Values estimated by a neural network for materials that may not exist (not first-principles results).

Calculations on BiV2SbO8 [P2_12_12] with ML-r²SCAN yield a cohesive energy of 5.11 eV per atom.

With ML-r2SCAN+rVV10, we obtain for BiWO3 [Amm2] a cohesive energy of 5.67 eV per atom.